A fitted model's guesses for possibly hypothetical materials (not first-principles results).

We ran ML-r²SCAN+rVV10 on LaPSe₄ (No. 2) and found that its formation energy per atom is -1.05 eV per atom.